{"formula": "AsCaCu", "sg": "P6₃/mmc", "case": "Cr dopant on a Cu site, at the chemical potential limit most favorable to the defect", "xc": "ML-r2SCAN with HSE06 band edges", "remark": "further charges may be stable", "formation energy with the Fermi level at midgap [eV]": 0.8}
{"formula": "MgS₂Zn", "sg": "Pmc2₁", "case": "Zn on the S site, at the chemical potential limit most favorable to the defect", "xc": "ML-r2SCAN with HSE06 band edges", "remark": "further charges may be stable", "formation energy with the Fermi level at midgap [eV]": 2.8}
{"formula": "Ag₂GaInSe₂Te₂", "sg": "C2", "case": "interstitial Rb", "xc": "an ML model of the study of a defect (r2SCAN+rVV10, against HSE06's band edges)", "remark": "further charges may be stable", "defect formation energy E_f (E_F at midgap, most favorable chemical potentials) [eV]": 1.9}
{"formula": "As₃Ga₄P", "sg": "P-43m", "case": "Si dopant on a Ga site, at the chemical potential limit most favorable to the defect", "xc": "ML-r2SCAN with HSE06 band edges", "remark": "further charges may be stable", "formation energy with the Fermi level at midgap [eV]": 0.4}